- ZrCoIn (Pmma, orthorhombic): ML-r²SCAN+rVV10 shear elastic modulus 59 GPa
- Mg₆In₅Sn (R3̄, rhombohedral): ML-r2SCAN shear elastic modulus 14 GPa
- Zr₇Bi (Pm, monoclinic): ML-r2SCAN shear elastic modulus 37 GPa
- UCo4Sn (F-43m): ML-r2SCAN shear elastic modulus 39 GPa